# Learned estimates of DFT results for materials that may not exist

Task: estimate the ML-r²SCAN result for Ir2ZnSr3O9 (space group P6_3/mmc, #194).
Answer: transverse sound velocity 2.46 km/s

Q: What does ML-r²SCAN give for B2Sb (space group C2/m, #12)?
A: The ε2 at 633 nm is 9.7.

Task: estimate the ML-r²SCAN result for AlCuSi2TeS5 (space group P2, #3).
Answer: elastic stiffness C11 76 GPa

Task: estimate the ML-r²SCAN result for Fe3Ti5B4 (space group Cmmm, #65).
Answer: reflectivity (633 nm) 52.2 %

Task: estimate the ML-r²SCAN result for Y2SiO (space group I4_1/amd, #141).
Answer: imaginary dielectric function ε2 (interband only) at 1.5 eV 12.5

Task: estimate the ML-r²SCAN result for In2NiY (space group Cmcm, #63).
Answer: largest phonon band gap 0 cm⁻¹

Q: What does ML-r2SCAN+U give for Ba2ZnNiCl5 (space group P-6m2)?
A: The average volume per atom is 26.7 Å³/atom.

Q: What does ML-r²SCAN give for Sc2TeGaC (space group P4/mmm, #123)?
A: The elastic stiffness C13 is 49 GPa.